All values below are estimates from a machine-learned model of what the named method would give, not calculations or measurements. Some random noise has been added.

The ML-r2SCAN functional places the minimum segregation energy (interface minus semiconductor interior, at the most favourable site) for an extra Zr atom between lattice sites located at the Si(001)/Os (hcp) boundary (remark: an idealized interface) at -2.9 eV.
Applied to the first-neighbour pair formed by one B atom in an interstitial position and Hf occupying one Ti site in TiO2 (P42/mnm), ML-HSE06 gives the pairing energy (isolated neutral defects minus neutral pair, positive if bound) as 0.9 eV.
Within the ML-HSE06 approximation, the defect-defect binding energy for the V_N defect immediately neighbouring substitutional Bi on the N site in GaN (P63mc) (remark: all defects neutral) takes the value about 0.97 eV.
Turning to a layer of Sb(0001) on a substrate of La2SiO5(100) (X1 oxyorthosilicate structure) with 9.5 atoms of B per square nanometre sandwiched between them (remark: this method failed a lab check: a work of adhesion's change between two substrates), the ML-r2SCAN+rVV10 work of adhesion (energy per area to part the interface into relaxed surfaces, leaving the impurity where the energy is lower) amounts to about 0.6 J/m2.
Based on ML-r2SCAN, the interfacial work of separation for Ru(0001) on OsO2(110) (rutile structure) with F at 8.3 atoms per nm² trapped beneath the film (remark: not checked against measurements) is estimated at 1.19 J/m2.
At the ML-HSE06 level, the association energy (energy released on pairing, with all species neutral) for the nearest-neighbour configuration of Cd substituting for Zn and Hf at a site normally held by In in InGaZnO4 is 0.88 eV.
Question: For an extra Ti atom between lattice sites placed at the PdAs2-on-Si(001) interface (remark: an idealized interface), what is the best-site segregation energy (interface minus semiconductor interior) in ML-r2SCAN? Answer: -2.4 eV.
In ML-r2SCAN, the best-site segregation energy (interface minus semiconductor interior) associated with interstitial Ti at the interface that Ge(111) forms with Mo3Ge (remark: an idealized interface) is -2.62 eV.
When the Zn_Si substitutional defect in the interfacial region of ZrGe/SiGe(001) (remark: an idealized interface) is treated with ML-r2SCAN, the segregation energy (final minus initial energy as the dopant leaves the semiconductor interior for the best interface site) is -1.2 eV.
For the neutral-interstitial binding energy of Si (Fd-3m) containing an interstitial Ni atom attached to a dopant-vacancy complex of composition Zn2V, ML-HSE06 yields 2.1 eV.
Property: interstitial binding energy (relative to the existing neutral cluster and a distant neutral interstitial, positive if bound); system: the Ag_i defect trapped by the AlV cluster in silicon; ML-HSE06 value: 3.46 eV.
Estimated dopant segregation energy (positive if the dopant prefers the semiconductor interior to every interface site) for Al on a host lattice site at an interface site in the Cr3Ge (A15)/SiGe(001) stack (remark: an idealized interface) (ML-r2SCAN): about -0.9 eV.
The ML-r2SCAN value of the dopant segregation energy for a single Zn atom replacing Si placed at the CoSi2-on-Si(110) interface (remark: an idealized interface) is -1.25 eV.
[ML-r2SCAN+rVV10] The relaxed work of separation for FeB-type TiB(101) coated with NiAl(110), with 8.6e14 atoms/cm² of C at the boundary (remark: this method has passed no lab check, and failed one on pairs that react) is about 2.8 J/m².
Next is an overlayer of Cu(111) on rutile-type MgF2(100) with 1.1e15 B atoms per square centimetre at the buried interface (remark: this method failed a lab check: a work of adhesion's change between two substrates), where ML-r2SCAN+rVV10 puts the impurity-modified work of separation at about 0.33 J/m².
Question: For substitutional Sb sitting between the Ir2Si film and the Si(110) surface (remark: an idealized interface), what is the interfacial segregation energy in ML-r2SCAN? Answer: about -1.30 eV.
